# ML estimates for real and hypothetical materials (not simulated directly)

compound	symmetry	case	functional	remark	result
glassy B–Ta–Pb–O (32.1 at.% B, 5 at.% Ta, 1.1 at.% Pb and 61.8 at.% O)	-	-	ML-r2SCAN	a learned potential made the glass	zero-frequency dielectric constant 5.6
Ba<sub>2</sub>CuUS<sub>5</sub>	Cmc2<sub>1</sub>	-	ML-r2SCAN+rVV10	-	hole effective mass m<sub>p</sub>* 2.3 m_e
ErOF	P4/nmm	-	ML-HSE06	-	electronic dielectric constant 3.2
glassy Ca–Si–O–N (27.5 at.% Ca, 19.1 at.% Si, 28.3 at.% O and 25.1 at.% N)	-	-	ML-r2SCAN+rVV10	a learned potential made the glass	E 99 GPa
amorphous Al33Si32Ge29B6 oxide	-	-	ML-r2SCAN with HSE06's shift	a learned potential made the glass; this method failed a lab check	predicted Tauc band gap 5.2 eV
Mg<sub>2</sub>Ir<sub>5</sub>GaSi<sub>2</sub>	P4/mbm	neutral Ga vacancy (VGa), Ga-rich	ML-r2SCAN	-	formation energy 2.5 eV
Sr<sub>2</sub>ZnPb<sub>3</sub>SeO<sub>10</sub>	P3m1	-	ML-r2SCAN	-	isotope-pure κ<sub>ph</sub> at T = 300 K, averaged over directions (BTE, r2SCAN) 0.9 W/mK
Ce<sub>5</sub>Ni<sub>2</sub>Cu<sub>5</sub>	C2/m	-	ML-r2SCAN	-	predicted band gap 0.0 eV
Ni	Fm-3m	dilute limit of Mo doping	ML-r2SCAN	-	enthalpy of solution from the pure element 0.1 eV
Pb<sub>7</sub>CoTi<sub>6</sub>Ir<sub>2</sub>O<sub>24</sub>	P1	-	ML-HSE06	-	electronic dielectric constant 6.5
junction between LaAl<sub>0.25</sub>Sc<sub>0.75</sub>O<sub>3</sub> and KNbO<sub>3</sub> (substrate: CaSnO<sub>3</sub>(001))	-	-	an ML model of a dielectric-dependent hybrid+SOC	this method failed a lab check	conduction band offset E<sub>c</sub>(second layer) − E<sub>c</sub>(first layer) -3.4 eV
KIn<sub>9</sub>As<sub>8</sub>Se<sub>2</sub>	I-4m2	-	ML-r2SCAN+rVV10	-	E<sub>f</sub> -0.5 eV/atom
Y<sub>2</sub>CrSb<sub>3</sub>RuO<sub>9</sub>	R3m	-	ML-r2SCAN	-	K<sub>0</sub> 119 GPa
copper containing dissolved indium at 900 kelvin	-	-	ML-r2SCAN	-	free energy of grain boundary segregation -0.5 eV
tungsten containing dissolved magnesium at 650 kelvin	-	-	ML-r2SCAN	-	free energy of grain boundary segregation -0.8 eV
junction between Si<sub>0.46875</sub>Ge<sub>0.53125</sub> and Si (substrate: InP(001))	-	-	ML-HSE06+SOC	this method failed a lab check	valence band offset E<sub>v</sub>(first layer) − E<sub>v</sub>(second layer) 0.3 eV